Surrogate-model predictions for possibly hypothetical materials

With ML-r²SCAN, we obtain for Fe and Si on each other's sites in FeSi2 (I4/mcm) (charge: 0) a formation energy of a pair of neighbouring anti-site defects of 3.63 eV.
Calculations on Ti and Ta on each other's sites in TiTa2Sn (Immm) (charge: 0) with ML-r²SCAN yield a formation energy of a pair of neighbouring anti-site defects of -0.08 eV.
Calculations on the Gd_Ca + Ca_Gd antisite pair in Ca2 Gd1 O4 (Pbam, #55) (charge: 0) with ML-r²SCAN yield a formation energy of a pair of neighbouring anti-site defects of 0.47 eV.
With ML-r²SCAN, we obtain for the P_Se + Se_P antisite pair in Na3 P1 Se4 (Pmn2₁, #31) (charge: 0) a formation energy of a pair of neighbouring anti-site defects of 3.25 eV.
With ML-r²SCAN, we obtain for C and N on each other's sites in Ga5C3N (P63mc) (charge: 0) a formation energy of a pair of neighbouring anti-site defects of -0.59 eV.
With ML-r2SCAN+rVV10, we obtain for the Np_Rb + Rb_Np antisite pair in Np1 Pu2 Rb3 Te6 (C2/m, #12) (charge: 0) a formation energy of a pair of neighbouring anti-site defects of 1.07 eV.
With ML-r²SCAN, we obtain for the As_Zr + Zr_As antisite pair in ordered Zr₁.₅Ti₀.₅Cu₄As₅ (I4/mmm, #139) (charge: 0) a formation energy of a pair of neighbouring anti-site defects of 2.32 eV.
With ML-r2SCAN+rVV10, we obtain for the Te_Y + Y_Te antisite pair in Mo6 Te8 Y1 (R3̄, #148) (charge: 0) a formation energy of a pair of neighbouring anti-site defects of 3.35 eV.